Estimates from a network trained on simulations for real and hypothetical materials (not simulated directly)

At the ML-HSE06 level, AuSi4Se8 in F-43m shows a predicted band gap of 0.0 eV. At the ML-r2SCAN level, Ti2Nb2ZnInAu2 in Pmm2 shows a phonon-limited resistivity at 300 K of 68 μΩ cm. At the ML-r2SCAN with hybrid band edges level, the 4H-SiC–a-Hf₀.₆Ho₀.₄O₁.₈ interface (remark: a learned potential made the glass; this method failed a lab check; 4f levels left out) shows an electron barrier of 0.6 eV. At the ML model of the study of adsorption in HSE06 (starting from r2SCAN's structures) level, the (001) surface of Zr3Ti in Cmmm shows an adsorption energy of CO by HSE06 of -3.8 eV. At the ML-r2SCAN level, crystalline WYN2 on amorphous Al2O3 with 2 O/nm² between them (remark: a learned potential made the glass; this method failed a lab check) shows an effective work function of 3.6 eV. According to ML-r2SCAN, MnCo₁₀B₃ in Fm3̄m, no. 225 has a bulk modulus of 210 GPa. According to ML-r2SCAN+rVV10, amorphous In32Hf27Si26Sn15 oxide (remark: a learned potential made the glass) has a Young's modulus of 106 GPa. According to ML-r2SCAN, PdLa3 in R-3c (remark: without LO-TO splitting) has a top optical phonon of 115 cm-1. According to ML-r2SCAN, Mn₆Fe₃Pd₂₁W₂ in P4/mmm, no. 123 has a bulk modulus of 175 GPa. According to ML-r2SCAN+rVV10, cubic Pt(100) deposited on rhombohedral GeTe(112̄0) (remark: this method failed a lab check) has a work of separation of 3.0 J/m². According to ML-r2SCAN+rVV10, ML WSi₂N₄ in contact with NbC(100) has a unrelaxed work of separation of 0.4 J/m². At the ML-HSE06, on the structure from r2SCAN+U level, NiW₂O₇ in P4/mnc, no. 128 shows an electronic permittivity of 4.9. According to ML-r2SCAN and r2SCAN+rVV10, Sc₂GeSe₅ in P2₁/c, no. 14 has a static permittivity of 16. According to ML-r2SCAN, the neutral antimony vacancy (VSb) in Y₂Rh₁₂Sb₇ in P6̄, no. 174 (in the antimony-rich limit) has a defect formation energy of 2.8 eV. At the ML-r2SCAN+rVV10 level, the (110) surface of Ag3SbSe4 in I-42m shows a surface energy of 0.4 J/m2. According to ML-r2SCAN+rVV10, CoAl(110) deposited on LaAlO₃(101̄4) (remark: this method failed a lab check) has a work of separation of 1.4 J/m².